## GaGe7Hf4 (I-4m2)
ML-PBEsol results
modulus of elasticity in shear: 82 GPa

## Al3Sc (111)/rock salt-structured LiF (001)
ML-r2SCAN+rVV10 with HSE06 band edges results
n-type Schottky barrier height: 5.30 eV

## amorphous Si61Ta39 oxynitride with 62% N
ML-r2SCAN with HSE06's shift results
remark: a learned potential made the glass; this method failed a lab check
predicted band gap energy by the Tauc method: 3.42 eV

## CrNbO6Rb (P21/c)
ML-HSE06 results
predicted band gap E_g: 3.87 eV

## Ag4HfS4 (I-42m)
ML-r2SCAN results
heat of formation: -0.62 eV atom⁻¹

## Ti (10-10) on a RbH (100) substrate
ML-r2SCAN+rVV10 with HSE06 band edges results
remark: this method failed a lab check
n-type Schottky barrier height: 0.35 eV

## MnCo (P21/m), (10-1) surface
an ML model of the study of adsorption in HSE06+D4 (starting from r2SCAN's structures) results
H* adsorption energy ΔE_ads (hybrid DFT, HSE06+D4): -0.81 eV

## a-Ga68Ge12Se20 (at.%)
ML-r2SCAN+rVV10 results
remark: a learned potential made the glass
gravimetric density: 5.26 g/cm³

## a-Cu16Co11N8H65 (at.%, density 1.943 g/cm³)
ML-r2SCAN results
remark: a learned potential made the glass
static k value: 10.5

## double perovskite MnNiO6Pr2, neutral O vacancy, O-rich
ML-r2SCAN+U results
defect formation energy: 4.10 eV

## In0.3125Ga0.6875As0.75Sb0.25/In0.5625Ga0.4375As on InP(001)
ML-HSE06+SOC results
remark: this method failed a lab check
valence band lineup (first layer measured from the second layer): 0.26 eV

## Pbcn Mo2C(010) on P-3m1 Pr2O2Se(0001)
ML-r2SCAN+rVV10 with HSE06 band edges results
remark: this method failed a lab check; 4f levels left out
n-type Schottky barrier height: 0.93 eV

## amorphous Ga12In9Se57Te22
ML-r2SCAN+rVV10 results
remark: a learned potential made the glass
Young modulus: 22.6 GPa

## C2SiZr3 (P63/mmc), neutral Si vacancy, Si-rich
ML-r2SCAN results
defect formation energy: 1.81 eV

## Ag4Cr3Mg3Na2O12 (P41)
ML-r2SCAN+U results
remark: without LO-TO splitting
highest-frequency Γ mode without LO–TO splitting: 711 cm^-1

## RaCr2O6 (Cmcm)
ML-r2SCAN+U+rVV10 results
B_0: 52 GPa

## amorphous Se35Y28Al21La16 oxide
an ML model of a learned potential results
specific mass: 4.53 g/cm³

## monolayer TiS3/MoSi2 (110) interface
ML-r2SCAN+rVV10 results
ideal work of separation (unrelaxed): 1.65 J m⁻²

## Fe93Cu7 metallic glass (at.%, density 2.368 g/cm³)
ML-r2SCAN+rVV10 results
remark: a learned potential made the glass
per-atom formation energy: 0.27 eV atom⁻¹

## amorphous Ir48Si46Na6 oxide
ML-r2SCAN+rVV10 results
remark: a learned potential made the glass
Young modulus: 70 GPa

## Ir (Fm-3m), isolated Cu impurity
ML-r2SCAN results
dissolution energy from the elemental solute: 0.48 eV

## a-Al70B18N5H7 (at.%, density 2.111 g/cm³)
ML-r2SCAN+rVV10 results
remark: a learned potential made the glass
Young modulus: 107 GPa

## AgKO3Si (P212121)
ML-r2SCAN results
predicted band gap E_g: 2.48 eV

## monolayer WSi2N4/Au (110) interface
ML-r2SCAN+rVV10 with HSE06 band edges results
remark: this method failed a lab check
n-type Schottky barrier height: 1.26 eV